Estimates, from a fitted model

# ML-estimated band gap [eV]
HfBeLi6F12 is 9.9
Gd0.29Bi0.71FeO3 is 2.0
Sr3La3Cu6O14 is 1.6
CdNdKTe3 is 1.8
Ba0.4Sr0.6ZnSiSe4 is 3.0
Sn0.03Ge0.97Se is 1.1
ScSI is 2.7
Cs1.9Nb0.1Te (Pnma) is 2.2
Cs6P7Pt3S22B is 2.2
CuAlF4 (P-42c) is 4.6
In8S2.43Te12.57 is 1.1
BaSrGeS4 is 3.4
Ba1.94Sr0.06YAlTe5 (Cmc21) is 1.5
As1.33Bi0.67Mg3 is 0.57
In2Bi3S7I is 1.6
ErCs5O5 (Cm) is 2.7
TiCuPr2O6 is 1.7
Ag2In4Te7 is 0.8
YMnS2.13O0.87 is 1.1
ZnYbAsO is 1.3
Gd0.97Eu0.03H3O3 is 5.7
K0.8Rb0.2ErSe2 is 3.1
Ga2CuO0.28S3.22 is 2.3
LaCsO2 is 4.5
ZnBa3N2F2 is 1.9
NaPrTe1.84S0.16 is 1.9
HfBaSb4SeF15 is 4.0
SrMn(PS4)2 is 2.8
Li2NaAlP1.96N0.04 is 2.3
Ti2Te4Br2O11 is 2.9
Ga1.87Fe0.13O3 (R-3c) is 3.9
MgSnP2 (I-42d) is 1.9